2L-Mg$_{2}$Al$_{2}$Te$_{5}$; ML-r2SCAN+rVV10 (remark: this method failed a lab check); W$_{sep}$ 0.227 J m⁻²
Ca7NiIr2Se12 (space group R32), at 300 K; ML-r2SCAN+U; κ$_{L}$ (isotopically pure) 0.74 W/mK
amorphous AsSe; ML-r2SCAN+D3 (remark: a learned potential made the glass); estimated electronic band gap ignoring tail states 1.60 eV
(102)-oriented Ba$_{2}$OS surface (space group Pmn2$_{1}$, no. 31); ML-r2SCAN; surface energy per unit area 0.45 J m⁻²